Surrogate-model predictions

| Formula | Symmetry | System | Functional | Result |
|---|---|---|---|---|
| alpha-Al2O3 | - | complex of chlorine at the oxygen position and phosphorus at the aluminum position | ML-predicted HSE06 | binding energy of the complex (Cl_O^{+} + P_Al^{0} -> (Cl_O-P_Al)^{+}, energy released on pairing) 0.77 eV |
| Cu2O | Pn-3m | complex of a fluorine interstitial defect and interstitial oxygen | ML-predicted HSE06 | binding energy of the complex (neutral pair from neutral constituents, energy released on pairing) 0.61 eV |